# ML estimates for real and hypothetical materials (not first-principles results)

InSr5(010) slab (space group Cmcm, #63) by ML-RPBE → N adsorption energy (RPBE) -0.9 eV
NaMo3Te3 (space group P63/m), (0001) surface by ML-RPBE → O adsorption energy (RPBE) 1.1 eV
IrPTe (space group P213, #198) by ML-DFT (r2SCAN) → isotope-pure κ_ph at T = 300 K, averaged over directions (BTE, r2SCAN) 36 W/mK
amorphous yttrium silicon zirconium oxynitride (Y0.51Si0.4Zr0.09O1.617N0.085) by ML-r2SCAN with HSE06's shift (remark: a learned potential made the glass; this method failed a lab check) → estimated Tauc gap energy E_T 5.2 eV
amorphous Nb0.62P0.2La0.09Y0.09Ox by ML-r2SCAN with HSE06's shift (remark: a learned potential made the glass; this method failed a lab check) → estimated Tauc gap energy E_T 4.4 eV
CsO6PuSe (space group Imma, #74) by ML-DFT (r2SCAN) → m_e* 2.5 m_0
Cs5IO4 (space group Immm) by ML-hybrid DFT (HSE06) → estimated E_g 2.6 eV
Ni (001)/TiB (101) stack by ML-r2SCAN+rVV10 (remark: this method failed a lab check) → ideal work of separation (W_sep) 4.7 J/m²